Machine-learned estimates follow: all values approximate what the named method would give, and none is a calculation or measurement. Some random noise has been added.

For the Ir(001)-on-Al2O3(100) (β-gallia structure) interface carrying H at 0.89 monolayer coverage (remark: not checked against measurements), ML-r2SCAN gives the separation energy per unit area (after relaxation, impurity kept on the side that minimizes the energy) as 0.1 J/m2.
For Ti(0001) on WC-ended ζ-Fe2N-type W2C(110) with 2/3 ML of S between them (remark: not checked against measurements), the work of separation after relaxation expected from ML-r2SCAN is 2.6 J/m2.
The predicted impurity-modified work of separation for a film of Rh(111) on rutile-type IrO2(101) with 4.1 B atoms per square nanometre at the interface (remark: not checked against measurements), using ML-r2SCAN, is 2.2 J/m².
Question: For TiN(001) on B-ended CuAl2-type Ta2B(001) with 9.7 H atoms per square nanometre trapped beneath the film (remark: not checked against measurements), what is the work of separation in ML-r2SCAN? Answer: about 0.91 J/m².
In the case of Sc(0001) in contact with B-ended aluminium diboride-type ZrB2(0001) across an interface containing O at a dose of 1.2e15 cm^-2 (remark: not checked against measurements), the relaxed interfacial work of separation from ML-r2SCAN is 6.1 J/m2.
In this work, the relaxed work of separation (cost per unit area of detaching the film, with the impurity on the more favourable face) for an overlayer of W(110) on CaF2(111) (fluorite structure) with an amount of S equivalent to 0.82 ML at the buried interface (remark: not checked against measurements) at the ML-r2SCAN level is 0.02 J/m².
At the ML-r2SCAN+rVV10 level, the work of separation after relaxation for the Au(111)-on-lithium niobate-type LiTaO3(10-10) interface carrying 11.4 S atoms per square nanometre (remark: this method failed a lab check: a work of adhesion's change between two substrates) is about 0.61 J/m2.
[ML-r2SCAN+rVV10] The impurity-modified work of separation for Na(110) on TaN-ended TaN(0001) (ε-TaN structure) with F at 1/4 monolayer coverage where the two meet (remark: this method has passed no lab check, and failed one on pairs that react) is 1.98 J/m².
The ML-r2SCAN+rVV10 result for the work of separation of an interface holding 9.0e14 F atoms per square centimetre between Pd(001) and ZrO2(-111) (baddeleyite structure) (remark: this method failed a lab check: a work of adhesion's change between two substrates) is 1.5 J/m².
For CuPd(110) on Sr-ended SrVO3(001) (cubic perovskite structure) with 1.2e15 atoms/cm² of Cl trapped beneath the film (remark: not checked against measurements), the relaxed work of separation expected from ML-r2SCAN is 1.2 J/m².
The relaxed film-substrate work of separation obtained with ML-r2SCAN for Nb-ended NbB2(0001) (aluminium diboride structure) covered first with Cl at a coverage of 1/2 ML and then with Li(110) (remark: not checked against measurements) is 0.63 J/m2.
Estimated separation energy per unit area (after relaxation, impurity kept on the side that minimizes the energy) for the Pd(001)/rutile-type TiO2(110) stack with a sheet density of 1.2e15 C atoms per cm² between the layers (remark: not checked against measurements) (ML-r2SCAN): 0.76 J/m2.
If ML-r2SCAN is used for an interface holding Zr at a coverage of 0.42 ML between Ag(111) and SrO-ended cubic perovskite-type SrTiO3(001) (remark: not checked against measurements), the resulting relaxed separation work is 2.1 J/m2.
The ML-r2SCAN+rVV10 data give the relaxed work of separation (impurity left on the energetically preferred surface) for TiN(001) on TiO2-ended cubic perovskite-type SrTiO3(001) with an amount of Al equivalent to 0.12 ML where the two meet (remark: this method failed a lab check: a work of adhesion's change between two substrates) as 1.4 J/m2.
For the Sn(100)/VC(001) (rock salt structure) junction incorporating B impurities at 1.3e15 cm⁻² (remark: this method has passed no lab check, and failed one on pairs that react), ML-r2SCAN+rVV10 gives the relaxed work of separation (impurity left on the energetically preferred surface) as about 1.2 J/m².
